Estimated by a model fitted to DFT

cubic TaN(100) on an orthorhombic LaGaO3(100) substrate by ML-r2SCAN+rVV10 (remark: this method failed a lab check: work of separation) => work of separation per unit area 2.03 J/m2
fcc Cu(100) on a delafossite PtCoO2(0001) substrate by ML-r2SCAN+rVV10 => work of separation per unit area 5.23 J/m2